1. MgCu2/silicon (111) interface, with Sn segregation: ML-r2SCAN with HSE06 band edges (remark: this method failed a lab check) hole barrier 0.6 eV
2. Tl2Ti3O8 in P4bm: ML-r2SCAN+U electron density of states mass 3 m_e
3. Mn2CaPtO6 in P21/c, at 300 K: ML-r²SCAN four phonon percent of heat carrying phonons scattering 7
4. SrCa2Au2 intermetallic in Cmc2_1, no. 36: ML-r²SCAN universal anisotropy index 0.8
5. MgMoO4 (magnesium molybdenum oxide) in Pbcn, no. 60: ML-r²SCAN estimated least direct gap 3.2 eV
6. SrAl11VPt2Rh2 in R-3m, no. 166: ML-r²SCAN bulk over shear modulus 1.7
7. PrOBr in P4/nmm, no. 129, Vac_Pr, in the growth that favours it most: ML-r2SCAN+rVV10 with HSE06 band edges (remark: further charges may be stable) formation energy with Fermi level at valence band top (charge -1) 6.8 eV
8. TaNi2Pd5 intermetallic in Pbam, no. 55: ML-r²SCAN lowest plasma frequency 2.6 eV
9. HoY15O24 (holmium yttrium oxide) in C2, no. 5: ML-r²SCAN vibrational free energy (50 K) 60 meV/atom
10. YRu6P4 (yttrium ruthenium phosphide) in P-3m1, no. 164: ML-r²SCAN cohesive energy 5.8 eV/atom
11. Ag2B in I4/mcm: ML-r²SCAN elastic constant (C13) 91 GPa
12. CaScZnIr in P4/mmm: ML-r²SCAN interband ε2 (2 eV) 11
13. Pd2GeO6 in C2/m, no. 12: ML-r2SCAN+rVV10 and r2SCAN total infrared intensity 6079 km/mol
14. CaCo4Au in F-43m: ML-r²SCAN log moment slope with log volume 0.4
15. Sr3Cu2O4Cl2 in I4/mmm, no. 139: ML-r2SCAN+U density 4.8 g/cm³
16. SrAuScTe3 (strontium gold scandium telluride) in P2_1/m, no. 11: ML-r²SCAN widest phonon gap 6 cm-1